Neural-network predictions (not first-principles results):

[ML-r2SCAN+rVV10] P4₂/mnm CoF₂(110) covered by F4̄3m InAs(110) (remark: this method failed a lab check): interface separation energy = 0.8 J/m^2
[ML-r2SCAN+rVV10] Pnma SrH₂(100) covered by Pnma SrCaGe(100) (remark: this method failed a lab check): interface separation energy = 0.7 J/m^2
[ML-r2SCAN+rVV10] P3̄m1 HfTe₂(0001) covered by Pnnm CuSe₂(010) (remark: this method failed a lab check): interface separation energy = 0.3 J/m^2
[ML-r2SCAN+rVV10] P63/mmc AuSn(10-11) on Pnma Sb2Se3(100) (remark: this method failed a lab check): interface separation energy = 0.6 J/m^2
[ML-r2SCAN+rVV10] R-3m TlErS2(0001) on I4/mmm Ca4As2O(001) (remark: this method failed a lab check): interface separation energy = 0.4 J/m^2
[ML-r2SCAN+rVV10] P4₂/mnm GeO₂(100) covered by Pnma TiB(001), lattice match 2 (remark: this method failed a lab check): interface separation energy = 4.1 J/m^2
[ML-r2SCAN+rVV10] Fm3̄m SnTe(111) covered by Fd3̄m LaRh₂(100) (remark: this method failed a lab check): interface separation energy = 2.3 J/m^2
[ML-r2SCAN+rVV10] Cmce Ba₅Sb₄(001) covered by Ia3̄ In₂O₃(100), lattice match 2 (remark: this method failed a lab check): interface separation energy = 1.9 J/m^2